Surrogate-model predictions

| Formula | Space group | Case | Theory | Remark | Result |
|---|---|---|---|---|---|
| wurtzite AlN | P63mc | In on Al's site next to Si on N's site | ML-predicted HSE06 | shallow levels aren't counted | energy of the 0/-1 transition above the valence band top 2.57 eV |
| HfO2 | Pca21 | Mo replacing a Hf atom paired with a V_O vacancy | surrogate HSE06 | shallow levels aren't counted | +3/+2 ionization level above the VBM 2.8 eV |
| zinc-blende InP | - | nearest-neighbor pair of a H_i interstitial and Ga in place of one P atom | estimated HSE06 | shallow levels aren't counted | transition level above valence band (+2/+1) 0.07 eV |
| crystalline InGaZnO4, with Ga and Zn ordered in rows | - | complex of Na substituting for In and interstitial Li | ML-estimated HSE06 | shallow levels aren't counted | +1/0 charge-state transition energy above the VBM 0.28 eV |